| compound | space group | theory | remark | result |
|---|---|---|---|---|
| In₂Bi₄Te₃S₃Cl₆ | No. 156 | ML-r²SCAN+rVV10 | - | electron effective mass 0.37 electron masses |
| P3̄m1 Ho₂O₂Se (0001)/P3₂21 SiO₂ (101̄0) heterojunction, fit 2 | - | ML-r²SCAN+rVV10 with HSE06 band edges | 4f levels left out | valence offset (film less substrate) 3.33 eV |
| crystalline Zr₃Tl on top of amorphous Al₂O₃, interfacial oxygen 4.5 nm⁻² | - | ML-DFT (r2SCAN) | a learned potential made the glass | unrelaxed work of separation 2.81 J/m² |
| amorphous Si-Mg-Al-Sc-O (cation ratio Si:Mg:Al:Sc = 46:29:22:3) | - | ML-hybrid DFT (HSE06) | a learned potential made the glass | predicted gap with tail states 5.49 eV |
| P4/nmm TaMoN(001) on P-1 HfZrO4(001) [baddeleyite (001)] | - | ML-r²SCAN+rVV10 | this method failed a lab check | work of separation 2.28 J/m² |
| SrGe (strontium monogermanide) | No. 14 | ML-DFT (r2SCAN) | without LO-TO splitting | highest zone-center phonon 198 cm⁻¹ |
| aluminum containing dissolved tellurium at 750 kelvin | - | ML-DFT (r2SCAN) | - | free energy of segregation to grain boundaries -1.07 eV |
| Ca₅NpN₅(001) surface | No. 12 | ML-r²SCAN+rVV10 | - | ionization energy 2.15 eV |
| Rb₂VZnF₆ | No. 152 | ML-DFT (r2SCAN) | - | static dielectric constant 7.1 |
| Fd3̄m TiW (110) [bcc (110)] with a P6₃/mmc Hf (0001) overlayer | - | ML-r²SCAN+rVV10 | this method failed a lab check | work of separation 4.61 J/m² |
| MgAg3 | Pm-3m | ML-DFT (r2SCAN) | - | bulk modulus 88 GPa |
| KVO3 | R-3 | ML-DFT (r2SCAN) | - | formation energy -2.48 eV per atom |